## β-Al1.5In0.25Ga0.25O3/β-Ga1.25Al0.75O3 heterojunction on a (001) β-AlIn0.25Ga0.75O3 substrate
an ML model of a dielectric-dependent hybrid with spin–orbit coupling results
remark: this method failed a lab check
conduction band lineup (second layer measured from the first layer): -0.2 eV

## PbSnO3/KNbO3 heterojunction on a (001) SrTiO3 substrate
an ML model of a dielectric-dependent hybrid with spin–orbit coupling results
remark: this method failed a lab check
conduction band lineup (second layer measured from the first layer): -0.8 eV

## β-In0.5Al0.5GaO3/β-Ga1.75Al0.25O3 heterojunction on a (010) β-Al0.5In0.5GaO3 substrate
an ML model of a dielectric-dependent hybrid with spin–orbit coupling results
remark: this method failed a lab check
conduction band lineup (second layer measured from the first layer): 0.2 eV

## LaYO3/BaHf0.25Zr0.75O3 heterojunction on a (001) LaInO3 substrate
an ML model of a dielectric-dependent hybrid with spin–orbit coupling results
remark: this method failed a lab check
conduction band lineup (second layer measured from the first layer): -1.9 eV